ML-r2SCAN meta-GGA predicts that PdFeSe₄ (space group No. 12) has an electron-phonon resistivity at 300 K of 62 μΩ·cm. ML-PBEsol+SOC predicts that Zn₄Sr₃ (space group No. 63) has an electron-phonon resistivity at 300 K of 68 μΩ·cm. ML-PBEsol+SOC predicts that BaCrP (space group P213) has an electron-phonon resistivity at 300 K of 136 μΩ·cm. ML-DFT (PBEsol) predicts that Au₇Rh₂NbTi₂ (space group No. 194) has an electron-phonon resistivity at 300 K of 47 μΩ·cm. ML-r2SCAN meta-GGA predicts that NaSr₄SiRh₂Au (space group No. 63) has an electron-phonon resistivity at 300 K of 46.0 μΩ·cm. ML-PBEsol+SOC predicts that Sn₃PdGa (space group No. 123) has an electron-phonon resistivity at 300 K of 23.3 μΩ·cm. ML-DFT (PBEsol) gives Y₇SrPo₈ (space group No. 225) an electron-phonon resistivity at 300 K of 47 μΩ·cm. ML-r2SCAN meta-GGA predicts that CsHf3Bi4Sb (space group P3m1) has an electron-phonon resistivity at 300 K of 60 μΩ·cm.